Estimates for ideal, clean interfaces

Pm-3m MgAu(110) on P-1 Ca2V2O7(001)
functional: estimated r²SCAN+rVV10
remark: this method failed a lab check: work of separation
work of separation: 1.24 J/m²

CsCl-type YbIn(111)/rhombohedral RbTmS2(10-14)
functional: estimated r²SCAN+rVV10
remark: this method failed a lab check: work of separation
work of separation: 1.11 J/m²

Chevrel-phase Mo3Te4(10-11)/rock-salt KI(100)
functional: estimated r²SCAN+rVV10
remark: this method failed a lab check: work of separation
work of separation: 0.38 J/m²

hexagonal Ti3Se4(10-10)/tetragonal Pt3Ge(101)
functional: estimated r²SCAN+rVV10
work of separation: 1.97 J/m²

cubic V3Ge(111)/hexagonal BaAg5(0001)
functional: estimated r²SCAN+rVV10
work of separation: 2.46 J/m²

rutile IrO2(100)/orthorhombic Mo2C(111)
functional: estimated r²SCAN+rVV10
work of separation: 4.24 J/m²

cubic MgAg(111)/hexagonal Pt2B(0001)
functional: estimated r²SCAN+rVV10
work of separation: 3.14 J/m²

cubic LaRu2(100)/cubic DyH2(110)
functional: estimated r²SCAN+rVV10
work of separation: 2.24 J/m²

P63/mcm Sc5Ge3(10-10) on P4/nmm TaMoN(001)
functional: estimated r²SCAN+rVV10
work of separation: 2.15 J/m²

I4/mmm In(001) on R-3c Fe2O3(01-12)
functional: estimated r²SCAN+rVV10
remark: this method failed a lab check: work of separation
work of separation: 0.91 J/m²

Pt(001) on PtSi(111)
functional: estimated r²SCAN+rVV10
remark: this method has passed no lab check, and failed one on pairs that react
work of separation: 3.89 J/m²

tetragonal Ba2Nb5O9(001)/fcc Ni(111)
functional: estimated r²SCAN+rVV10
work of separation: 1.98 J/m²